Estimated by a model fitted to DFT

* Pm-3m SrTiO3(100) on Cmc21 Sr2Nb2O7(010): ML-estimated r2SCAN+rVV10 work per unit area to separate the interface into two free surfaces 1.34 J/m2